monolayer tin monosulfide/gallium (010) / ML-r2SCAN+rVV10 / unrelaxed W_sep: 1.0 J/m2
monolayer palladium disulfide/nickel disilicide (110) / ML-r2SCAN+rVV10 / unrelaxed W_sep: 0.7 J/m2
monolayer tin selenide/tin (100) / ML-r2SCAN+rVV10 / unrelaxed W_sep: 0.6 J/m2
monolayer zirconium nitride chloride/CuZn (110) / ML-r2SCAN+rVV10 / unrelaxed W_sep: 0.3 J/m2
monolayer molybdenum diselenide/nickel disilicide (110) / ML-r2SCAN+rVV10 / unrelaxed W_sep: 0.4 J/m2
monolayer tungsten diselenide/titanium (101̄1) / ML-r2SCAN+rVV10 / unrelaxed W_sep: 1.9 J/m2
monolayer PbI2 on TiN(110) / ML-r2SCAN+rVV10 / unrelaxed W_sep: 1.6 J/m2
monolayer hafnium diselenide/titanium (101̄1) / ML-r2SCAN+rVV10 / unrelaxed W_sep: 2.4 J/m2
monolayer molybdenum disulfide/ruthenium (0001) / ML-r2SCAN+rVV10 / unrelaxed W_sep: 1.7 J/m2
monolayer GaSe on Au(100) / ML-r2SCAN+rVV10 / unrelaxed W_sep: 0.6 J/m2
monolayer WSi₂N₄/ruthenium (112̄0) / ML-r2SCAN+rVV10 / unrelaxed W_sep: 0.9 J/m2
monolayer bismuth oxyiodide/titanium ditelluride / ML-r2SCAN+rVV10 / unrelaxed W_sep: 0.2 J/m2